Estimated by a model fitted to DFT

formula; method; remark; ideal work of separation [J/m²]
P63/mmc Hf(10-10) on I4/mmm NbGa3(001); surrogate r²SCAN+rVV10; -; 3.85
Nb₃S₄(10-10)/MgCu₂(110) interface; surrogate r²SCAN+rVV10; -; 1.8
Li₂Te(110)/YAlO₃(001) interface; surrogate r²SCAN+rVV10; -; 0.8
Nb(110)/ZrH₂(101) interface; surrogate r²SCAN+rVV10; -; 2.99
ZnP₂(001)/KCl(100) interface; surrogate r²SCAN+rVV10; -; 0.25
MnGa(001)/NbRuSb(100) interface; surrogate r²SCAN+rVV10; this method failed a lab check: work of separation; 3.02
Sn(100)/CrB₄(101) interface; surrogate r²SCAN+rVV10; -; 1.76
Pm-3m ThRh3(111) on I4/mcm Nb5Ge3(110); surrogate r²SCAN+rVV10; -; 4.17
Cr₃C(010)/Ni₃C(01-12) interface; surrogate r²SCAN+rVV10; -; 6.44
SrTiO₃(100)/NiCl₂(0001) interface; surrogate r²SCAN+rVV10; -; 0.43
P63/mmc Cd(0001) on Fm-3m ThN(100); surrogate r²SCAN+rVV10; -; 1.51
FeNi₃(110)/BaNiO₃(10-10) interface; surrogate r²SCAN+rVV10; this method failed a lab check: work of separation; 1.27
NbB₂(11-20)/BaPd(010) interface; surrogate r²SCAN+rVV10; -; 1.73
CuBSe₂(110)/Sr₃Sn₂O₇(100) interface; surrogate r²SCAN+rVV10; -; 0.37
Ag(111)/PbSe(110) interface; surrogate r²SCAN+rVV10; this method failed a lab check: work of separation; 0.96
Cmcm Fe3Al2Si4(010) on I4/mcm TiSb2(110); surrogate r²SCAN+rVV10; -; 2.28
Mo₃Ga(100)/Hf(10-10) interface; surrogate r²SCAN+rVV10; -; 5
NiB(010)/Zr(10-10) interface; surrogate r²SCAN+rVV10; -; 3.81
I4mm BaSrTi2O6(100) [perovskite (110)] on Cmce BaSiN2(010); surrogate r²SCAN+rVV10; -; 0.8
TiAl₃(101)/BaGeF₆(01-12) interface; surrogate r²SCAN+rVV10; this method failed a lab check: work of separation; 1.14
P63/mmc MnTe(10-10) on Pbam Pb3O4(110); surrogate r²SCAN+rVV10; -; 0.35
Pnma NiSi(011) on Pna21 ZnGeN2(100); surrogate r²SCAN+rVV10; this method failed a lab check: work of separation; 3.09
SrTiO₃(110)/Li₃Sb(110) interface; surrogate r²SCAN+rVV10; -; 1.26
ZrRu(100)/Pt₂Si(100) interface; surrogate r²SCAN+rVV10; -; 4.15